Surrogate-model predictions

ML-predicted hybrid DFT (HSE06) predicts that the Y_Ga–Ag_Ga center in alpha-gallium(III) nitride (remark: shallow levels aren't counted) has a (0/-) charge transition level above the VBM of 0.92 eV.

ML-estimated DFT (r2SCAN) predicts that interstitial yttrium diffusion in tetragonal zirconium oxide (q=+3) has a migration barrier of 2.44 eV.

estimated DFT (r2SCAN) gives interstitial bismuth diffusion in θ-aluminium oxide (q=+3) a migration barrier of 1.49 eV.

estimated hybrid DFT (HSE06) predicts that the Cᵢ–As_N center in 2H-aluminum nitride (remark: shallow levels aren't counted) has a (0/-) charge transition level above the VBM of 3.82 eV.

ML-hybrid DFT (HSE06) gives the Cu_Mo–C_S center in molybdenite (molybdenum(IV) sulfide) (P6₃/mmc) (remark: shallow levels aren't counted) a (0/-) charge transition level above the VBM of 0.44 eV.

surrogate hybrid DFT (HSE06) predicts that C on O's site next to Hf on Sn's site in α-SnO (P4/nmm) has an Eb (> 0 is attractive) for neutral pair from neutral constituents of 0.03 eV.

ML-estimated DFT (r2SCAN) gives interstitial iron diffusion in monoclinic hafnium dioxide (q=+4) a migration barrier of 3.06 eV.

ML-hybrid DFT (HSE06) predicts that the Se_P–La_Ga center in 3C-gallium(III) phosphide has an Eb (> 0 is attractive) for (La_Ga-Se_P)⁺ from La_Ga⁰ + Se_P⁺ of 0.13 eV.

ML-predicted DFT (r2SCAN) gives interstitial sulfur diffusion in zinc-blende gallium(III) arsenide (q=-2) a migration barrier of 1.02 eV.

estimated hybrid DFT (HSE06) gives the P_Sc–Ba_Sc center in cubic scandium(III) oxide (remark: shallow levels aren't counted) a (3+/2+) charge transition level above the VBM of 0.59 eV.

surrogate hybrid DFT (HSE06) gives the V_Si–Hf_Si center in beta-silicon nitride an Eb (> 0 is attractive) for (Hf_Si-V_Si)³⁻ from Hf_Si⁰ + V_Si³⁻ of 1.29 eV.

ML-hybrid DFT (HSE06) predicts that the Naᵢ–Crᵢ center in sphalerite (zinc(II) sulfide) (remark: shallow levels aren't counted) has a (+/0) charge transition level below the CBM of 0.52 eV.

ML-hybrid DFT (HSE06) predicts that the S_N–Br_N center in c-boron nitride (remark: shallow levels aren't counted) has a (3+/+) charge transition level above the VBM of 3.95 eV.

estimated hybrid DFT (HSE06) gives the N_C–Be_Si center in 3C-silicon carbide an Eb (> 0 is attractive) for neutral pair from neutral constituents of 2.97 eV.

ML-predicted hybrid DFT (HSE06) predicts that the Si_O–As_Al center in rhombohedral perovskite lanthanum aluminum oxide has an Eb (> 0 is attractive) for (As_Al-Si_O)²⁺ from As_Al²⁺ + Si_O⁰ of 1.3 eV.

surrogate hybrid DFT (HSE06) predicts that the Oᵢ–Be_Ca center in fluorite calcium fluoride (remark: shallow levels aren't counted) has a (-/2-) charge transition level above the VBM of 4.7 eV.

surrogate hybrid DFT (HSE06) predicts that the Naᵢ–Fᵢ center in diamond cubic silicon (Fd3̄m) has an Eb (> 0 is attractive) for (Fᵢ-Naᵢ)⁰ from Fᵢ⁻ + Naᵢ⁺ of 0.82 eV.

surrogate hybrid DFT (HSE06) gives the Sr_Si–Lu_Si center in alpha-quartz silicon dioxide (P3₂21) (remark: shallow levels aren't counted) a (-/2-) charge transition level below the CBM of 4.02 eV.

ML-estimated hybrid DFT (HSE06) gives interstitial cobalt diffusion in orthorhombic yttrium trifluoride (q=+2) a migration barrier of 1.8 eV.

ML-predicted hybrid DFT (HSE06) predicts that the F_O–Cd_La center in hexagonal lanthanum(III) oxide (P3̄m1) has an Eb (> 0 is attractive) for (Cd_La-F_O)⁺ from Cd_La⁰ + F_O⁺ of 0.27 eV.

estimated hybrid DFT (HSE06) gives Ta on Ge's site next to interstitial C in α-quartz GeO2 (P3121) (remark: shallow levels aren't counted) a (+/-) charge transition level below the CBM of 1.53 eV.

surrogate hybrid DFT (HSE06) predicts that interstitial C next to interstitial Li in wurtzite ZnO (P63mc) (remark: shallow levels aren't counted) has a (3+/2+) charge transition level above the VBM of 0.55 eV.

ML-estimated hybrid DFT (HSE06) gives Ca on Sn's site next to In on Sn's site in rutile SnO2 (P42/mnm) an Eb (> 0 is attractive) for (Ca_Sn-In_Sn)⁰ from Ca_Sn⁰ + In_Sn⁰ of 0.95 eV.

ML-hybrid DFT (HSE06) gives interstitial ruthenium diffusion in rhombohedral lithium tantalate (q=+2) a migration barrier of 2.41 eV.

ML-estimated DFT (r2SCAN) predicts that interstitial vanadium diffusion in zinc-blende indium(III) phosphide (q=+3) has a migration barrier of 1.38 eV.

surrogate hybrid DFT (HSE06) predicts that the Naᵢ–V_O center in bixbyite yttrium(III) oxide has an Eb (> 0 is attractive) for Fermi level at the conduction band minimum of 0.7 eV.

ML-estimated hybrid DFT (HSE06) predicts that the Ta_W–Ba_W center in 2H-tungsten diselenide (remark: shallow levels aren't counted) has a (0/-) charge transition level above the VBM of 0.49 eV.

ML-hybrid DFT (HSE06) gives the Crᵢ–Mo_W center in 2H-tungsten disulphide (P6₃/mmc) (remark: shallow levels aren't counted) a (2+/+) charge transition level below the CBM of 0.93 eV.

estimated hybrid DFT (HSE06) gives the W_Ga–Al_Ga center in beta-gallia an Eb (> 0 is attractive) for neutral pair from neutral constituents of -0.04 eV.

ML-predicted DFT (r2SCAN) gives interstitial germanium diffusion in zinc-blende ZnTe (q=+1) a migration barrier of 0.49 eV.

ML-DFT (r2SCAN) predicts that V_C-mediated Zr_C diffusion in diamond-cubic carbon (q=0) has a migration barrier of 9.48 eV.

estimated hybrid DFT (HSE06) gives the Y_Zr–Ge_Zr center in HZO (HfZrO₄) (Pc) (ordered mixed crystal) an Eb (> 0 is attractive) for (Ge_Zr-Y_Zr)³⁻ from Ge_Zr²⁻ + Y_Zr⁻ of -0.18 eV.